Machine-learning estimates, not calculations

Q: What does surrogate r2SCAN+rVV10 give for the bcc Mo(110)/orthorhombic Hf3AlN(010) interface?
A: The W_sep is 4.93 J/m2.